Neural-network predictions for real and hypothetical materials (not simulated directly):

Sr2Lu2O7 (#227) by ML-DD-RSH-CAM with spin-orbit coupling => estimated bandgap energy 5.34 eV
Y35GdS6O72 (P1) by ML-HSE => estimated bandgap energy 5.41 eV